Estimates, from a fitted model

# ML-estimated band gap [eV]; ML-estimated bulk modulus [GPa]; ML-estimated volume per atom [Å³]
SrMgS2O8 8.21 59 12.35
Mn0.94Pb0.06S2 1.76 60 19.44
CsAg8Bi3Te9 0.49 27 29.5
NaSmP1.92Ta0.08S6 2.43 35 22.2
Cu5.4Co0.6Ge6O24H12 3.55 62 10.19
C2/m Ba2TaY0.1Bi0.9O6 3.05 130 15.63
Cs3Nb2Ag3Se8 1.99 17 32.0
AgBr0.94Cl0.06 2.60 39 24.2
Ni5S2F6 2.92 90 12.17
Al0.16Ga0.84N 3.72 200 11.31
Sm2SiI4 1.33 21 37.1
SrAg2GeSe4 1.38 41 25.3
ClCs6Te34Yb21 1.11 32 34.4
CsSn0.8Pb0.2IBr2 1.64 16 41.3
Sr0.25Ca0.75SnO3 4.46 170 12.52
Ba2Lu2Zr2O9 4.96 140 14.69
NaLiS 4.03 36 17.88
La5Ag6O4S7 2.18 69 19.44
CsSiAgS3 3.14 20 27.3
Tb3.8Nd0.2AlSbS9 2.20 66 21.9
ErAgTe2 1.23 46 28.9
BiSb4H7SCl2O2 2.25 20 17.90
Ba4Pd3S10 1.34 45 24.4
CuTaS1.6O0.4 0.78 130 15.56